# Properties predicted by machine learning for materials that may not exist (not calculations)

KBa2LaF8 (space group Fddd) by ML-r²SCAN => DOS effective mass m$_d$* of the conduction band 10.7 m_e
K2AgIrCl6 (space group Fm-3m) by ML-r²SCAN+rVV10 => DOS effective mass m$_d$* of the conduction band 0.94 m_e
Ba$_3$La$_2$Sb$_4$ (space group P2$_1$/m) by ML-r²SCAN => DOS effective mass m$_d$* of the conduction band 0.87 m_e
Ca$_2$MgV$_2$Si$_4$O$_{14}$ (space group P1) by ML-r²SCAN+U => DOS effective mass m$_d$* of the conduction band 14.8 m_e
BiGa$_4$O$_6$(ORb)$_3$ (space group P-1) by ML-r²SCAN+rVV10 => DOS effective mass m$_d$* of the conduction band 1.85 m_e
Ra$_3$B$_6$O$_{11}$(OH)$_2$ (space group Pm-3) by ML-r²SCAN => DOS effective mass m$_d$* of the conduction band 0.49 m_e
CaSiB$_{12}$ (space group Fm-3m) by ML-r²SCAN => DOS effective mass m$_d$* of the conduction band 0.56 m_e
Hg$_2$(SnN$_2$)F$_2$ (space group P-3m1) by ML-r²SCAN => DOS effective mass m$_d$* of the conduction band 0.30 m_e